Approximate values from a learned model (not simulated directly):

We ran ML-HSE06 hybrid DFT on Ba$_2$CrTaO$_6$ in Fm$\bar{3}$m, #225 and found that its below-gap reflectance is 0.136.

We ran ML-PBEsol+U on Sc3NiO6 in R-3 and found that its below-gap reflectance is 0.180.

We ran ML-HSE06 hybrid DFT on CNb$_2$O$_6$ in Cm, #8 and found that its below-gap reflectance is 0.129.

When Cd$_3$AlRhO$_6$ in C2/c, #15 is calculated with ML-r²SCAN+U and HSE06, the below-gap reflectance is 0.139.

When NbI$_2$Cl$_2$ in Immm, #71 is calculated with ML-HSE06 hybrid DFT, the below-gap reflectance is 0.159.

We ran ML-HSE06 hybrid DFT on NdBiO3 in P63cm and found that its below-gap reflectance is 0.130.

When PoOF$_2$ in P2$_1$, #4 is calculated with ML-HSE06 hybrid DFT, the below-gap reflectance is 0.088.

When SmAlSF$_4$ in Cmcm, #63 is calculated with ML-r²SCAN and r²SCAN+rVV10, the below-gap reflectance is 0.075.

We ran ML-HSE06 hybrid DFT on rhombohedral AlZnP2S6 in R3 and found that its below-gap reflectance is 0.171.

We ran ML-r2SCAN meta-GGA on Sr$_2$TiGeO$_6$ in Fm$\bar{3}$m, #225 and found that its below-gap reflectance is 0.137.

When CeOSe in P2$_1$/c, #14 is calculated with ML-r2SCAN meta-GGA, the below-gap reflectance is 0.337.

We ran ML-HSE06 hybrid DFT on Ca$_2$Ho$_3$BO$_8$ in R3, #146 and found that its below-gap reflectance is 0.088.

We ran ML-r²SCAN+U and HSE06 on Mg$_2$NiF$_6$ in P4$_2$/mnm, #136 and found that its below-gap reflectance is 0.0328.

We ran ML-HSE06 hybrid DFT on Sr2LaNbO6 in C2/m and found that its below-gap reflectance is 0.111.

When ZnMnGaO$_4$ in P2$_1$/m, #11 is calculated with ML-r²SCAN+U and HSE06, the below-gap reflectance is 0.118.

When SrMg2MoN4 in Pmn21 is calculated with ML-HSE06 hybrid DFT, the below-gap reflectance is 0.137.

We ran ML-r2SCAN meta-GGA on double perovskite La$_2$MgSnO$_6$ and found that its below-gap reflectance is 0.117.

We ran ML-r²SCAN and r²SCAN+rVV10 on MgWMo$_2$Se$_6$ in Cmcm, #63 and found that its below-gap reflectance is 0.309.

We ran ML-HSE06 hybrid DFT on CaMg3SnN4 in Fdd2 and found that its below-gap reflectance is 0.150.

We ran ML-HSE06 hybrid DFT on KScO2 in R-3c and found that its below-gap reflectance is 0.089.

When Ba$_2$ZnSbP in P2$_1$/m, #11 is calculated with ML-r²SCAN and r²SCAN+rVV10, the below-gap reflectance is 0.257.

We ran ML-r2SCAN meta-GGA on LiGaAs$_2$O$_7$ in C2, #5 and found that its below-gap reflectance is 0.082.

We ran ML-HSE06 hybrid DFT on Ag6MgBr8 in R-3 and found that its below-gap reflectance is 0.119.

We ran ML-r²SCAN+U+rVV10 and HSE06 on C2H14F2Pd2Ag2O10S2 in P-1 and found that its below-gap reflectance is 0.068.

When Sc$_6$O$_5$F$_8$ in Cm, #8 is calculated with ML-HSE06 hybrid DFT, the below-gap reflectance is 0.079.

We ran ML-HSE06 hybrid DFT on Rb$_2$PdS$_2$ in Immm, #71 and found that its below-gap reflectance is 0.140.

When K2CoO2 in P1 is calculated with ML-r²SCAN+rVV10 and HSE06, the below-gap reflectance is 0.069.

We ran ML-HSE06 hybrid DFT on Rb$_2$Pt$_3$Se$_4$ in C2/c, #15 and found that its below-gap reflectance is 0.190.

When tungsten sulfide selenide in P$\bar{6}$m2, #187 is calculated with ML-r²SCAN and r²SCAN+rVV10, the below-gap reflectance is 0.297.

When ordered Ba$_{1.5}$Sr$_{0.5}$MgSi$_2$O$_7$ in Cm, #8 is calculated with ML-r2SCAN meta-GGA, the below-gap reflectance is 0.0657.

We ran ML-HSE06 hybrid DFT on Ag2MgSiTe4 in I-42m and found that its below-gap reflectance is 0.211.

We ran ML-r2SCAN meta-GGA on BeVZnBiO6 in P1 and found that its below-gap reflectance is 0.121.